# Estimates from a network trained on simulations for possibly hypothetical materials

We ran ML-r2SCAN with HSE06's shift on Ag$_4$Sb$_{40}$Se$_{56}$ glass (remark: a learned potential made the glass; this method failed a lab check) and found that its estimated Tauc gap energy E$_T$ is 1.2 eV.

We ran ML-r2SCAN with HSE06's shift on As$_{12}$P$_{31}$Te$_{57}$ glass (remark: a learned potential made the glass; this method failed a lab check) and found that its estimated Tauc gap energy E$_T$ is 0.6 eV.

We ran ML-r2SCAN with HSE06's shift on Ge$_{19}$Sb$_{20}$Te$_{61}$ glass (remark: a learned potential made the glass; this method failed a lab check) and found that its estimated Tauc gap energy E$_T$ is 0.5 eV.

We ran ML-r2SCAN with HSE06's shift on Sc$_{0.6}$Al$_{0.4}$O$_{1.5}$ glass (remark: a learned potential made the glass; this method failed a lab check) and found that its estimated Tauc gap energy E$_T$ is 5.6 eV.

When amorphous Ti72Zr28 oxide is calculated with ML-r2SCAN with HSE06's shift (remark: a learned potential made the glass; this method failed a lab check), the estimated Tauc gap energy E$_T$ is 4.1 eV.

When amorphous In10As72Te18 is calculated with ML-r2SCAN with HSE06's shift (remark: a learned potential made the glass; this method failed a lab check), the estimated Tauc gap energy E$_T$ is 0.6 eV.

We ran ML-r2SCAN with HSE06's shift on La$_2$O$_3$-Nb$_2$O$_5$-Al$_2$O$_3$ glass (39 mol% Nb$_2$O$_5$ and 13 mol% Al$_2$O$_3$, balance La$_2$O$_3$) (remark: a learned potential made the glass; this method failed a lab check) and found that its estimated Tauc gap energy E$_T$ is 4.7 eV.

We ran ML-r2SCAN with HSE06's shift on TiO$_2$/Al$_2$O$_3$-doped HfO$_2$ glass (16.2 mol% TiO$_2$ and 8.1 mol% Al$_2$O$_3$) (remark: a learned potential made the glass; this method failed a lab check) and found that its estimated Tauc gap energy E$_T$ is 4.3 eV.

When As$_{56}$Ge$_{10}$S$_5$Te$_{29}$ glass is calculated with ML-r2SCAN with HSE06's shift (remark: a learned potential made the glass; this method failed a lab check), the estimated Tauc gap energy E$_T$ is 0.7 eV.

We ran ML-r2SCAN with HSE06's shift on Si$_{0.96}$Al$_{0.04}$O$_{1.98}$ glass (remark: a learned potential made the glass; this method failed a lab check) and found that its estimated Tauc gap energy E$_T$ is 7.8 eV.

We ran ML-r2SCAN with HSE06's shift on amorphous In80Al20 oxynitride with 5% N (remark: a learned potential made the glass; this method failed a lab check) and found that its estimated Tauc gap energy E$_T$ is 2.3 eV.

When As$_{23}$Sb$_{39}$Te$_{38}$ glass is calculated with ML-r2SCAN with HSE06's shift (remark: a learned potential made the glass; this method failed a lab check), the estimated Tauc gap energy E$_T$ is 0.5 eV.

We ran ML-r2SCAN with HSE06's shift on TiO$_2$-Ta$_2$O$_5$-SiO$_2$-BaO glass (20.5 mol% Ta$_2$O$_5$, 13.3 mol% SiO$_2$ and 9.6 mol% BaO, balance TiO$_2$) (remark: a learned potential made the glass; this method failed a lab check) and found that its estimated Tauc gap energy E$_T$ is 4.3 eV.

When GeO$_2$-Al$_2$O$_3$ glass (25.8 mol% Al$_2$O$_3$, balance GeO$_2$) is calculated with ML-r2SCAN with HSE06's shift (remark: a learned potential made the glass; this method failed a lab check), the estimated Tauc gap energy E$_T$ is 4.5 eV.

When Ge$_{0.64}$Ti$_{0.36}$O$_2$ glass is calculated with ML-r2SCAN with HSE06's shift (remark: a learned potential made the glass; this method failed a lab check), the estimated Tauc gap energy E$_T$ is 4.7 eV.

We ran ML-r2SCAN with HSE06's shift on Ge$_{35}$Se$_{46}$Te$_{19}$ glass (remark: a learned potential made the glass; this method failed a lab check) and found that its estimated Tauc gap energy E$_T$ is 1.0 eV.